C₉H₂₀LiN₃O₂Se (P1̄); ML-r2SCAN+rVV10; distance to the next conduction band 0.07 eV